formula & symmetry & system & functional & remark & result \\
\hline
monolayer h-BN on Sn(101) & - & - & ML-r²SCAN+rVV10 & - & unrelaxed work of separation 0.27 J/m² \\
Pnma CoB(001) on C2/m AlNbO4(20-1), fit 2 & - & - & ML-r²SCAN+rVV10 & this method failed a lab check & work of separation 1.19 J/m² \\
SnSi3C4 & I-42m & - & ML-DD-r²SCANH with spin-orbit coupling & - & predicted band gap 2.56 eV \\
Rb$_{2}$SiP$_{2}$ & Ibam, No. 72 & - & ML-r²SCAN+rVV10 & - & bulk modulus 26.4 GPa \\
AlScMgO$_{4}$ & P2$_{1}$/m, No. 11 & - & ML-r²SCAN & - & bulk modulus 163 GPa \\
amorphous Ti0.8Al0.2O1.9 on GaN & - & - & ML-r²SCAN with hybrid band edges & a learned potential made the glass; this method failed a lab check & electron barrier 0.81 eV \\
Sn$_{6}$Tl$_{5}$(001) surface & Immm, No. 71 & - & ML-r²SCAN & - & work function 3.79 eV \\
HfCrSbO$_{6}$ & P$\bar{1}$, No. 2 & - & ML-HSE06 & - & predicted band gap 4.06 eV \\
Pd(001) on KCl(001) (rock salt structure) & - & - & ML-r²SCAN+rVV10 with HSE06 band edges & - & electron barrier 2.82 eV \\
P4/nmm LaCuOS(001) on I4/mcm NiSn2(110) & - & - & ML-r²SCAN+rVV10 & this method failed a lab check & work of separation 1.36 J/m² \\
body-centered cubic Ta & - & barium dissolved at low concentration & ML-r²SCAN & - & heat of solution from its element 5.01 eV \\
Mg$_{5}$Ge$_{3}$Pb$_{2}$S$_{5}$O$_{5}$ & R3, No. 146 & - & ML-HSE06 & - & electronic permittivity 5.52 \\
rhombohedral KLaO$_{2}$ (0001)/λ-LaBO$_{3}$ (101) heterojunction & - & - & ML-r²SCAN+rVV10 with HSE06 band edges & - & valence offset (film less substrate) 1.88 eV \\
CrCoCl$_{6}$ & C2, No. 5 & - & ML-r²SCAN+U+rVV10 & - & mean electron effective mass 5.7 electron masses \\
Ti$_{0.6}$Al$_{0.4}$O$_{0.72}$N$_{0.72}$/4H-SiC & - & - & ML-r²SCAN with hybrid band edges & a learned potential made the glass; this method failed a lab check & electron barrier -0.65 eV \\
YNi on GaN(0001) & - & - & ML-r²SCAN with HSE06 band edges & this method failed a lab check & electron barrier 0.75 eV \\
a-La–As–Sb–Te (32 at.% La, 13 at.% As, 4 at.% Sb and 51 at.% Te) & - & - & ML-r²SCAN+rVV10 & a learned potential made the glass & Young's modulus 34.9 GPa \\
amorphous Fe–W–Si–B alloy (62 at.% Fe, 5 at.% W, 18 at.% Si and 15 at.% B) & - & - & ML-r²SCAN & a learned potential made the glass; the modulus is about 15% above a fully relaxed glass's & Young's modulus 178 GPa \\
Sc5Zn2Ga4B3O20 & P-1 & - & ML-r²SCAN & without LO-TO splitting & highest zone-center phonon frequency 1165 cm⁻¹ \\
rutile CoF$_{2}$ (100)/cubic Li$_{2}$AgSb (110) heterojunction & - & - & ML-r²SCAN+rVV10 with HSE06 band edges & - & valence offset (film less substrate) -3.55 eV \\
a-HfSiAlO$_{x}$ (Hf:Si:Al = 36:32:32) & - & - & ML-r²SCAN+rVV10 & a learned potential made the glass & formation energy -3.30 eV/atom \\
C18H16FPS2 & P21 & - & ML-r²SCAN+rVV10 & - & predicted band gap 2.93 eV \\
AgIn$_{2}$Zn$_{2}$S$_{5}$(120) surface & Cm, No. 8 & - & ML-r²SCAN & - & ionization potential 5.55 eV \\
Sb$_{2}$CoO$_{6}$ & Pbcn, No. 60 & - & ML-r²SCAN & - & shear modulus 82 GPa \\